Q: What does ML-r2SCAN meta-GGA give for nickel monosilicide (NiSi) [No. 194] (remark: without LO-TO splitting)?
A: The top optical phonon is 400 cm-1.